Surrogate-model predictions

ML-estimated HSE06 predicts that a single Mn interstitial immediately neighbouring one Cl atom in an interstitial position in diamond cubic Si (Fd-3m) has a complex binding energy for total charge 0 of 1.31 eV.
ML-predicted HSE06 predicts that the nearest-neighbour pair of interstitial Fe and a single Ca atom replacing Al in corundum (Al2O3) (remark: shallow levels aren't counted) has a transition level above valence band (+2/+1) of 2.09 eV.
surrogate HSE06 gives Lu on the Hf sublattice directly beside the N_O substitutional defect in baddeleyite-type HfO2 (remark: shallow levels aren't counted) a transition level for +3/+2 relative to the VBM of 1.52 eV.
ML-r2SCAN predicts that interstitial Zr diffusion in SiC (F-43m) (3C, charge 0) has a migration enthalpy of 1.72 eV.